- CaCu3Mn3MoO12 (space group R-3): ML-r²SCAN+U log-log slope of magnetic moment versus volume 0.69
- Fe2Ga2CaSr3 (space group P4/mmm): ML-r²SCAN log-log slope of magnetic moment versus volume 0.33
- Ni3Co2Dy3P (space group R3m): ML-r²SCAN (remark: 4f moments left out) log-log slope of magnetic moment versus volume 1.40
- Mn2TbO5 (space group Pbam): ML-r²SCAN+U (remark: 4f moments left out) log-log slope of magnetic moment versus volume 0.29
- VZnNaF6 (space group P-31c): ML-r²SCAN+U log-log slope of magnetic moment versus volume 0.01
- Bi3Pd2Mn4 (space group Amm2): ML-r²SCAN log-log slope of magnetic moment versus volume 0.35
- Cu3CrLiSr2Ge8 (space group P-4m2): ML-r²SCAN log-log slope of magnetic moment versus volume 0.76
- ZrTi2MnNb2Fe4 (space group Pmmm): ML-r²SCAN log-log slope of magnetic moment versus volume 3.28
- Ru3Pd12Mo5Zn10 (space group Cmmm): ML-r²SCAN log-log slope of magnetic moment versus volume 5.01
- C15 Ir2Sr: ML-r²SCAN log-log slope of magnetic moment versus volume 2.70
- Co2Te3Se (space group Pm): ML-r²SCAN log-log slope of magnetic moment versus volume 1.42
- Ru3ZnLa4Sr8 (space group P-4m2): ML-r²SCAN log-log slope of magnetic moment versus volume 0.31
- Cr4GeC2As (space group P-6m2): ML-r²SCAN log-log slope of magnetic moment versus volume 1.42
- RhNiCr2 (space group P4/mmm): ML-r²SCAN log-log slope of magnetic moment versus volume 1.67
- Cr3Mn4Si (space group R-3m): ML-r²SCAN log-log slope of magnetic moment versus volume 1.00
- Fe4In14Hf3Si8 (space group P2/m): ML-r²SCAN log-log slope of magnetic moment versus volume 3.25
- MnRhGa (space group P-6m2): ML-r²SCAN log-log slope of magnetic moment versus volume 0.47
- PtFe3GaN4O19 (space group P2_1/c): ML-r²SCAN+U log-log slope of magnetic moment versus volume 0.08
- W2Pt12Fe3Ti2 (space group Pm): ML-r²SCAN log-log slope of magnetic moment versus volume 0.61
- WMo3TcCo4Ga5 (space group P4/mmm): ML-r²SCAN log-log slope of magnetic moment versus volume 4.05
- Gd2Cr5Bi3Te7 (space group Pmm2): ML-r²SCAN log-log slope of magnetic moment versus volume 0.31
- Ti2NbV2NiW6O24 (space group Cm): ML-r²SCAN+U log-log slope of magnetic moment versus volume 0.30
- Y2Si3VO10 (space group C222): ML-r²SCAN+U log-log slope of magnetic moment versus volume 0.07
- NbIrP (space group Pnma): ML-r²SCAN log-log slope of magnetic moment versus volume 3.04
- BeMn2VN (space group P4/mbm): ML-r²SCAN log-log slope of magnetic moment versus volume 1.50
- P2CuAlO6 (space group P1): ML-r²SCAN+U log-log slope of magnetic moment versus volume 0.02
- Al2AuPt2NiRh3 (space group Amm2): ML-r²SCAN log-log slope of magnetic moment versus volume 1.69
- V4CoAgTe4S4 (space group Imm2): ML-r²SCAN log-log slope of magnetic moment versus volume 0.94
- Al2Mn3Si3S12 (space group Ia-3d): ML-r²SCAN+U log-log slope of magnetic moment versus volume 0.09
- CrMnPt2 (space group Pmmm): ML-r²SCAN log-log slope of magnetic moment versus volume 0.65
- IrNiZrS3 (space group I4_1/amd): ML-r²SCAN+rVV10 log-log slope of magnetic moment versus volume 3.02
- Al2Fe3Ge3O12 (space group Cc): ML-r²SCAN+U log-log slope of magnetic moment versus volume 0.04